Machine-learning estimates for real and hypothetical materials (not calculations)

We ran ML-r²SCAN on amorphous WTaB (atomic ratio W:Ta:B = 44:30:26) (remark: a learned potential made the glass) and found that its mass density is 16.07 g cm⁻³.
We ran ML-r²SCAN on amorphous TiZrTa (atomic ratio Ti:Zr:Ta = 73:15:12) (remark: a learned potential made the glass) and found that its mass density is 6.39 g cm⁻³.
We ran ML-r2SCAN+rVV10 on amorphous Si18.1La12.4Zr5O64.6 (remark: a learned potential made the glass) and found that its mass density is 4.38 g cm⁻³.
When amorphous Zr12.7Hf10.7Si10O66.7 is calculated with ML-r2SCAN+rVV10 (remark: a learned potential made the glass), the mass density is 5.72 g cm⁻³.